| Formula | Symmetry | System | Theory | Work function φ [eV] |
|---|---|---|---|---|
| Pt3Si | I4/mcm | (001) surface | ML-r²SCAN | 5.20 |
| Sn₂MgHo₁₅S₁₂ | Cmc2₁, #36 | (110) surface | ML-r²SCAN | 2.89 |
| SnIrRuMg₃Cs | I4/mmm, #139 | (001) surface | ML-r²SCAN | 1.63 |
| Mg3Ti3SiH3C2 | I-4m2 | (103) surface | ML-r²SCAN | 3.58 |